| Compound | Symmetry | Case | Method | Remark | Result |
|---|---|---|---|---|---|
| P6/mmm MgB2(10-11) on P-1 In4Sn3O12(001) | - | - | ML-r2SCAN+rVV10 | this method failed a lab check | interface separation energy 2.84 J/m2 |
| Nb2Ga2GePbO12 | Cmcm | (041) slab | ML-r2SCAN+rVV10 | - | ionization potential (IP) 7.43 eV |